# Output of a DFT surrogate for known or invented materials (not calculations)

Within an ML model of the study of a defect (r2SCAN, against HSE06's band edges), manganese on the zinc site in ZnSrAs<sub>2</sub>O<sub>7</sub> in P2<sub>1</sub>/c (remark: further charges may be stable) is found to have a formation energy of the defect with the Fermi level at mid-gap, under growth conditions that favour it of -0.1 eV.
Within ML-r2SCAN with HSE06 band edges, aluminum on the beryllium site in BeSiP<sub>2</sub> in Pna2<sub>1</sub> (in the growth limit that most favours this defect) (remark: further charges may be stable) is found to have an E<sub>form</sub> (E<sub>F</sub> at midgap) of 0.2 eV.